Formula, Space group, Method, DOS at the Fermi level [per eV per atom]
ZrNiIrGa, C222_1, ML-DFT (r2SCAN), 0.20